# Properties predicted by machine learning for known or invented materials

[ML-r²SCAN] (031)-oriented orthorhombic Sr2GdTa3O11 surface [Immm], from the bulk band edges: ionization potential = 6.6 eV
[ML-r2SCAN+rVV10] tetragonal Hf4InN4 [I4/m]: bulk modulus B = 202 GPa
[ML-r2SCAN with HSE06 band edges] monoclinic Zn3Sc14O24 [Cm], V_{O} defect (remark: further charges may be stable): (0/+) thermodynamic transition level above the valence band edge = 3.5 eV
[ML-r²SCAN] hexagonal cobalt [P63/mmc], dilute Zr solute: enthalpy of dissolution of the solute from its elemental form = 0.3 eV
[ML-HSE06 with spin–orbit coupling] interface of Al0.875Ga0.125As0.9375P0.0625 with In0.5Ga0.5As0.125P0.875, (001) orientation, at the in-plane lattice constant of In0.375Al0.625As (remark: this method failed a lab check): band offset VBM(Al0.875Ga0.125As0.9375P0.0625) − VBM(In0.5Ga0.5As0.125P0.875) = -0.1 eV
[ML-r2SCAN+rVV10] Ba4Y3Mn2Ga3Te15 [Ama2], neutral Te vacancy, Te-rich: energy of formation = 2.0 eV
[ML-r²SCAN] Na3OBr [Pm-3m], (310) surface: surface energy per unit area = 0.5 J/m²
[ML-HSE06] (10-1)-oriented monoclinic Ba3Mg3ZnCdSe8 surface [Cc], from the bulk band edges: ionization potential = 5.5 eV
[ML-PBEsol with spin–orbit coupling] trigonal AuRh4 [P3]: electrical resistivity at 300 K = 19 uOhm cm
[ML-r2SCAN+rVV10] non-crystalline Fe61N22C17 (ρ = 2.502 g/cm³) (remark: a learned potential made the glass): per-atom formation energy = 0.3 eV atom⁻¹
[ML-r2SCAN+rVV10] Li(110) on Ta2O5(110) (B-type pentoxide structure) (remark: this method failed a lab check): W_sep = 1.9 J/m²
[ML-DD-RSH-CAM] orthorhombic GeZrO4 [Cmmm], V_{O} defect (remark: further charges may be stable): (0/+) thermodynamic transition level above the valence band edge = 4.1 eV